Estimates, from a fitted model

For each compound: ML-estimated thermal conductivity λ [W/(cm K)]; ML-estimated Debye temperature [K]; ML-estimated melting temperature T_m [kelvins]; ML-estimated atomic volume [Å³]
AsBeS3, 0.0273, 270, 822, 20.6
Ge0.96Sb0.04, 0.102, 330, 863, 23.1
GeKMg, 0.0214, 260, 1037, 28.5
PrS3Sm, 0.0138, 290, 1914, 23.4
O7Sb2Sn2, 0.0371, 390, 1324, 13.80
Ce4Ge7NiZn12Zr, 0.0243, 320, 1293, 18.46
K3BiMo2O9, 0.0132, 260, 1081, 17.16
C2/c Bi3Ir2MnO12, 0.0249, 310, 1200, 12.56
Mo0.4W0.6Se2, 0.243, 240, 1529, 20.3
WO2.1S0.9, 0.065, 280, 1221, 16.87
Cd3Te4Tl2, 0.0050, 130, 962, 31.5
Er2In2Lu2O21Si6, 0.0412, 490, 2073, 12.46
Ge2La5P2, 0.0124, 240, 1744, 28.4
Ba2Ag3TaO6, 0.0131, 240, 1544, 17.26
Co5O12Sm3, 0.054, 490, 1969, 11.11
TiCo0.8Ni0.2Sb, 0.113, 410, 1651, 17.16
Cs3F3I6Nd2, 0.0053, 130, 969, 36.9
Se8Si3, 0.0203, 160, 700, 27.6
CaSb, 0.0209, 250, 1491, 31.5
BO, 0.64, 620, 1035, 11.31
Ba0.08K0.92Fe2As2, 0.0291, 240, 1311, 20.7
BiMgRb, 0.0257, 190, 1053, 35.2
V0.24Ti0.76CoSb, 0.114, 400, 1588, 16.77
CaLi2O2, 0.120, 720, 1874, 10.67
Cd2Si, 0.074, 270, 854, 21.9
Ba2Zn3Fe2Te2O14, 0.0242, 390, 1547, 13.03
Be1.99W0.01C, 0.88, 1600, 2556, 6.83
ErO3Sc, 0.0278, 510, 2398, 12.17
InAs0.16Sb0.84, 0.055, 210, 848, 33.1
LaO6RbTi2, 0.0210, 480, 1880, 12.78
P-1 CaNP2, 0.0481, 410, 1335, 17.38
Ga2KLiS4, 0.0286, 290, 1147, 22.3